Y$_{11}$Al$_{20}$WO$_{48}$ [F222] by ML-r²SCAN → electronic permittivity by r2SCAN 3.64
Al$_{x}$Ga$_{1-x}$N (x = 0.6875)/GaP heterojunction, pseudomorphic on GaN(0001) by ML-HSE06 with spin–orbit coupling (remark: this method failed a lab check) → hole barrier from the first layer into the second -1.07 eV
Cu$_{7}$RuV$_{8}$O$_{32}$ [C2/m] by ML-r²SCAN → predicted band gap 0.00 eV
Hf$_{2}$Sb$_{2}$S$_{7}$(1 1 0) surface [Imm2] by ML-r2SCAN+rVV10 → surface energy 0.34 J/m²
amorphous Ta47La32Nb13Ti8 oxide by ML-r2SCAN with HSE06's shift (remark: a learned potential made the glass; this method failed a lab check) → predicted Tauc gap 4.60 eV
Hf$_{2}$Ga$_{3}$–4H-SiC(000$\bar{1}$) interface by ML-r2SCAN with HSE06 band edges (remark: this method failed a lab check) → electron barrier 1.34 eV
Na$_{2}$W$_{2}$O$_{7}$ (sodium ditungstate) [Pnma], oxygen vacancy diffusion, ion charge: -2, path: the easiest by ML-r2SCAN on a learned potential's paths → migration barrier 0.65 eV
SrMo8O14 [Pbam] by ML-r²SCAN → hole mass 5.9 m_e
Sr$_{3}$FeReAuO$_{10}$ [P2$_{1}$/c] by ML-r²SCAN → predicted band gap 0.12 eV
SnAsSe [Pnna], neutral tin vacancy (V$_{\mathrm{Sn}}$), Sn-rich by ML-r2SCAN+rVV10 → formation energy 2.15 eV
Sm3GaS6 [Pnnm] by ML-r²SCAN → static dielectric constant 18.8
LaAl$_{x}$Sc$_{1-x}$O$_{3}$ (x = 0.5)/KNbO$_{3}$ heterojunction, pseudomorphic on PbSn$_{0.5}$Ti$_{0.5}$O$_{3}$(001) by an ML model of a dielectric-dependent hybrid with spin–orbit coupling (remark: this method failed a lab check) → electron barrier from the first layer into the second -3.33 eV
CuGa$_{5}$S$_{8}$ [F$\bar{4}$3m] by ML-r²SCAN → predicted band gap 0.51 eV
OsIr3 [I4/mmm], (001) surface by ML-r²SCAN → surface energy 3.18 J/m²
S in Pt at 650 K by ML-r²SCAN → free energy of segregation to grain boundaries -1.19 eV
SrTl$_{2}$S$_{2}$ [R$\bar{3}$m] by ML-HSE06 → predicted band gap 2.01 eV
La3NbVGa3O12 [Pba2], (010) surface by ML-r²SCAN → surface energy 1.18 J/m²
Fm-3m Na2Te(111) on Pnma YCuS2(101), fit 4 by ML-r2SCAN+rVV10 (remark: this method failed a lab check) → work of separation 0.50 J/m²
Ca$_{2}$Pd$_{6}$CoSi [P$\bar{1}$] by ML-r²SCAN → predicted band gap 0.00 eV
bismuth-II, dilute Zn dopant by ML-r2SCAN+rVV10 → heat of solution from its element 0.61 eV
a-Se$_{36}$Sb$_{30}$Ge$_{21}$Si$_{13}$ by an ML model of a learned potential → density 4.66 g/cm³
Ti2NbSi [Ama2], (120) surface by ML-r²SCAN → work function 3.76 eV
Ni$_{2}$CoGa [C2/m] by ML-r²SCAN → resistivity at 300 K 8.3 μΩ cm
KCuSc$_{2}$S$_{4}$ [Cmcm] by ML-HSEsol → electronic permittivity 6.19
CoBi$_{2}$S$_{4}$ [Fd$\bar{3}$m] by ML-r²SCAN → mean linear thermal expansion at 300 K 10.4 ppm/K
Al3GaF12 [P-62c] by ML-GW (G0W0 from r2SCAN) → predicted band gap 11.18 eV
Mg0.1875Zn0.8125O/In0.375Ga0.625N on Al0.0625Ga0.9375N(0001) by ML-HSE06 with spin–orbit coupling (remark: this method failed a lab check) → electron barrier from the first layer into the second -0.85 eV
SrTeO$_{4}$ (strontium tellurate) [I4$_{1}$/a], (3 1 0) slab, from the bulk band edges by ML-HSE06 → ionization potential 8.64 eV
tetragonal GeO$_{2}$(110)/tetragonal BaCu$_{2}$O$_{2}$(001) interface by ML-r2SCAN+rVV10 (remark: this method failed a lab check) → work of separation 0.92 J/m²
a-SiO$_{2}$-Al$_{2}$O$_{3}$-La$_{2}$O$_{3}$ (18.6 mol% Al$_{2}$O$_{3}$ and 9.6 mol% La$_{2}$O$_{3}$, balance SiO$_{2}$) by ML-r²SCAN (remark: a learned potential made the glass) → predicted gap with tail states 4.33 eV
Al$_{x}$Ga$_{1-x}$As (x = 0.1875)/Al$_{0.5}$Ga$_{0.5}$As$_{0.0625}$P$_{0.9375}$ heterojunction, pseudomorphic on InP(001) by ML-HSE06 with spin–orbit coupling (remark: this method failed a lab check) → electron barrier from the first layer into the second 0.02 eV
MnFe6H [I4/mmm] by ML-r²SCAN → formation energy 0.06 eV per atom